None of the values below was calculated or measured; each is a machine-learned estimate of what the named method would yield. Some random noise has been added.

If ML-predicted r2SCAN is used for the Pb(001)-on-NiSi(011) (MnP structure) interface carrying 0.56 ML of C (remark: not checked against measurements), the resulting interfacial work of separation (both surfaces relaxed, impurity retained by the one that binds it more strongly) is about 1.1 J/m².
In this work, the relaxed interfacial work of separation for the Ag(001)/CuAl2-type Ta2B(101) junction incorporating Al impurities at 1.1e15 cm⁻² (remark: not checked against measurements) at the ML-predicted r2SCAN level is about 2.0 J/m².
With ML-predicted r2SCAN+rVV10, the work of adhesion (energy per area to part the interface into relaxed surfaces, leaving the impurity where the energy is lower) for a film of Au(111) on RuO2(101) (rutile structure) with 4.1e14 atoms/cm² of Cl at the interface (remark: this method has passed no lab check, and failed one on pairs that react) is about 0.8 J/m2.
For the relaxed separation work (lower of the values for leaving the impurity on the film or on the substrate) of W(110) on Mo-ended CuAl2-type Mo2B(001) with 8.2 atoms of B per square nanometre trapped beneath the film (remark: not checked against measurements), ML-predicted r2SCAN yields 5.3 J/m2.
For the relaxed work of adhesion for In(101) deposited over 12.1 atoms of Cl per square nanometre on Co2Si-type Ni2Si(210) (remark: not checked against measurements), the ML-predicted r2SCAN value is 0.4 J/m².
In this work, the relaxed work of separation (cost per unit area of detaching the film, with the impurity on the more favourable face) for W(110) in contact with Mo-ended CuAl2-type Mo2B(001) across an interface containing an amount of Cr equivalent to 0.56 ML (remark: this method has passed no lab check, and failed one on pairs that react) at the ML-predicted r2SCAN+rVV10 level is 5.0 J/m2.
The table lists the ML-predicted r2SCAN+rVV10 separation energy per unit area (after relaxation, impurity kept on the side that minimizes the energy) for an interface holding Al at an areal density of 7.5 nm^-2 between Pb(111) and baddeleyite-type ZrO2(-111) (remark: this method failed a lab check: a work of adhesion's change between two substrates) as about 1.1 J/m².
Note that the ML-predicted r2SCAN+rVV10 work of separation after relaxation for X2 oxyorthosilicate-type Y2SiO5(-111) coated with Ni(111), with Zr at a dose of 7.9e14 cm^-2 at the boundary (remark: this method failed a lab check: a work of adhesion's change between two substrates) is about 1.8 J/m².
The ML-predicted r2SCAN data give the work of adhesion (energy per area to part the interface into relaxed surfaces, leaving the impurity where the energy is lower) for a layer of Nb(110) on a substrate of GaN(10-10) (wurtzite structure) with 3/4 ML of C sandwiched between them (remark: not checked against measurements) as about 1.56 J/m2.
At the ML-predicted r2SCAN level, the impurity-modified work of separation for Ni(001) bonded to N-ended TaN(11-21) (ε-TaN structure) with an amount of C equivalent to 0.88 ML in between (remark: not checked against measurements) is 1.4 J/m2.
If ML-predicted r2SCAN+rVV10 is used for a film of Cr(110) on LiTaO3(10-10) (lithium niobate structure) with F impurities at 5.0e14 cm⁻² at the interface (remark: this method failed a lab check: a work of adhesion's change between two substrates), the resulting work of separation (relaxed separated slabs minus the joined interface, per unit area, with the impurity on its preferred side) is 1.1 J/m2.
Result for Cr(110) bonded to CrB-type NbB(111) with F at a dose of 6.5e14 cm^-2 in between (remark: this method has passed no lab check, and failed one on pairs that react), ML-predicted r2SCAN+rVV10 level, separation energy per unit area (after relaxation, impurity kept on the side that minimizes the energy): about 1.6 J/m².
Method: ML-predicted r2SCAN; property: relaxed work of separation (cost per unit area of detaching the film, with the impurity on the more favourable face); structure: NiAl(110) deposited over B at an areal density of 10.7 nm^-2 on Sc-ended ScB2(11-21) (aluminium diboride structure) (remark: not checked against measurements); value: 3.2 J/m2.
ML-predicted r2SCAN impurity-modified work of separation for Ni(001) on YF3(111) (β-YF3 structure) with 1.3e15 atoms/cm² of Ti where the two meet (remark: not checked against measurements): 1.2 J/m².
